Approximate values: calculated results with some random noise added.

According to approximate r²SCAN+rVV10 with HSE06 band edges, the Φ_Bp for a TaN (11-20) [P-62m] contact on tetragonal BaTiO3 (100) (remark: this method failed a lab check: a barrier's change between two metals on one substrate) equals 2.6 eV.
For SiGe (001) covered by NiAs (remark: this method failed its lab check), the Φ_Bp at the approximate r²SCAN with HSE06 band edges level of theory is about 0.48 eV.
Next is a film of Au3Ta on a-HfSiO4 (remark: a learned potential made the glass; doubtful), where approximate r²SCAN with HSE06 band edges puts the Φ_Bp at 4.6 eV.
The table lists the approximate r²SCAN with HSE06 band edges Φ_Bp for Mg5Ga2 on Si(110) (remark: this method failed its lab check) as 0.57 eV.
The Φ_Bp obtained with approximate r²SCAN+rVV10 with HSE06 band edges for a tetragonal TiAl (110) contact on cubic ZnS (110) (remark: this method failed a lab check: a barrier's change between two metals on one substrate) is about 2.19 eV.
In approximate r²SCAN+rVV10 with HSE06 band edges, the Φ_Bp associated with a cubic TmMg (110) contact on olivine-type Ca2GeO4 (010) (remark: this method failed a lab check: a barrier's change between two metals on one substrate; 4f levels left out) is about 5.74 eV.
The approximate r²SCAN+rVV10 with HSE06 band edges result for the Φ_Bp of a C15 ZrW2 (111) contact on orthorhombic Ag2SeO4 (001) (remark: this method failed a lab check: a barrier's change between two metals on one substrate) is about 1.2 eV.
Question: For GaN (000-1) covered by HfGe2 (remark: this method failed its lab check), what is the Φ_Bp in approximate r²SCAN with HSE06 band edges? Answer: about 2.36 eV.
Next is SiGe (110) covered by In, where approximate r²SCAN with HSE06 band edges puts the Φ_Bp at 0.20 eV.
For the Φ_Bp of a film of AlCo on a-SiO2 (remark: a learned potential made the glass; doubtful), approximate r²SCAN with HSE06 band edges yields about 5.48 eV.
The approximate r²SCAN with HSE06 band edges result for the Φ_Bp of Tb on 3C-SiC(001) (remark: this method failed its lab check; 4f levels left out) is 1.44 eV.
The Φ_Bp for GaN (0001) covered by RhGa (remark: this method failed its lab check), according to approximate r²SCAN with HSE06 band edges, is about 3.24 eV.
